ML estimates for possibly hypothetical materials (not calculations):

tetragonal Sr₃Ga₂O₆ [I4/mmm, tetragonal], at 300 K by ML-r²SCAN → lattice contribution to thermal conductivity in the isotopically pure limit 5.6 W/(m K)
cubic UPdBi [F-43m, cubic], at 300 K by ML-r²SCAN → lattice contribution to thermal conductivity in the isotopically pure limit 5.9 W/(m K)